Machine-learning estimates, not calculations

compound & symmetry & system & method & remark & result \\
\hline
sphalerite ZnSe & - & Ga_Zn-Ge_Zn pair & ML-estimated HSE06 & shallow levels aren't counted & ε(+3/+1) above the valence band maximum 1.05 eV \\
beta-Ga2O3 & - & Br on O's site next to Ta on Ga's site & ML-predicted HSE06 & - & reaction energy gain for Br_O(+1) + Ta_Ga(+1) → Br_O–Ta_Ga(+2) -0.59 eV \\
monoclinic ZrO2 & P21/c & C_O-Cu_i complex & estimated HSE06 & shallow levels aren't counted & transition level above valence band (+7/+5) 2.27 eV \\
wurtzite AlN & - & Nb on Al's site next to O on N's site & ML-estimated HSE06 & - & pair binding energy at total charge +2 -0.52 eV \\